ML-HSE06 hybrid DFT gives the (133) face of SeO (selenium monoxide) (Fddd) (from the bulk band edges) an E_vac − E_VBM of 6.20 eV.
ML-r2SCAN+rVV10 gives ML tin selenide supported on nickel monoaluminide (110) a work of adhesion W_adh for rigid separation of 1.24 J m-2.
ML-r2SCAN with HSE06 band edges predicts that C on O's site in Sm2Ti2O5S2 (I4/mmm) (in the growth that favours it most) (remark: further charges may be stable) has a formation energy (EF = Eg/2) of 3.56 eV.
ML-r2SCAN meta-GGA predicts that Ta0.58Si0.29Sr0.13O1.68N0.32 glass (remark: a learned potential made the glass) has a ΔE_form of -2.67 eV atom⁻¹.
ML-r2SCAN meta-GGA predicts that (Al2O3)0.504(ZnO)0.496 glass (remark: a learned potential made the glass) has a static relative permittivity εr of 9.5.
ML-r2SCAN+rVV10 gives (Al2O3)0.274(TiO2)0.433(HfO2)0.255(SrO)0.038 glass (remark: a learned potential made the glass) a per-atom formation energy of -3.37 eV atom⁻¹.
ML-HSE06 hybrid DFT predicts that Ge vacancy in Cu2BeGeS4 (I-42m) (remark: further charges may be stable) has a charge-state transition level (0/-1) referenced to the VBM of 0.69 eV.
ML-r2SCAN+rVV10 predicts that amorphous K5Se47As48 (remark: a learned potential made the glass) has a mass per unit volume of 4.47 g/cc.
ML-r2SCAN meta-GGA predicts that Mg2Co5B4 (Pbam) has a bulk modulus B0 of 201 GPa.
ML-r2SCAN meta-GGA predicts that K2LiAlH6 (R-3m) has an electron effective mass m* of 0.44 m_e.
ML-r2SCAN+rVV10 predicts that As60Sb12S28 glass (at.%) (remark: a learned potential made the glass) has a mass per unit volume of 4.29 g/cc.
ML-r2SCAN+rVV10 predicts that Fe(110) on HfO2(110) (polar orthorhombic hafnia structure) (remark: this method failed a lab check) has an ideal work of separation of 2.01 J m-2.
ML-HSE06 hybrid DFT gives K3Na6La3Bi5 (P3m1) an estimated band gap of 0.00 eV.
ML-r2SCAN meta-GGA gives Ba8RhAu5 (I-4) an estimated band gap of 0.00 eV.
ML-r2SCAN meta-GGA predicts that Ba2RaMg3O6 (P-6m2) has an effective mass of a hole (m*h) of 1.86 m_e.
ML-r2SCAN+rVV10 gives CsInP2Se4O3 (C2) a formation energy of -1.28 eV atom⁻¹.